This document contains no calculations or measurements, only machine-learned estimates of what each named method would give. Some random noise has been added.

ML-r2SCAN predicts the relaxed adhesion energy (work per area to split the interface, minimized over which surface keeps the impurity) for Ga(010) on Ta-ended tungsten carbide-type TaN(10-11) with Cl at a coverage of 0.70 ML between them (remark: not checked against measurements) to be 0.86 J/m².
For the interface between Au(111) and Ti-ended PbTiO3(100) (tetragonal perovskite structure) containing S impurities at 9.2e14 cm⁻² (remark: this method failed a lab check: a work of adhesion's change between two substrates), the ML-r2SCAN+rVV10 work of separation after relaxation is 0.5 J/m².
The cluster binding energy (isolated neutral vacancy and dopants minus the neutral cluster) for the vacancy-dopant cluster GaMg3V in silicon, according to ML-HSE06, is 6.4 eV.
For an interstitial Pt atom at the junction of ZrGe and Ge(001) (remark: an idealized interface), the bulk-to-interface segregation energy at the ML-r2SCAN level of theory is about -2.8 eV.
Entry for the B interstitial at the interface of YNi (relaxed from COD 2106095) on Ge(110) (remark: an idealized interface): ML-r2SCAN best-site segregation energy (interface minus semiconductor interior) = -1.90 eV.
